Estimates, from a fitted model

intermetallic ThGa3 exhibits an ML-estimated enthalpy of formation of -0.56 eV/atom.
Under ambient conditions, intermetallic Th3Zr has an ML-estimated average volume per atom of 30.9 Å^3.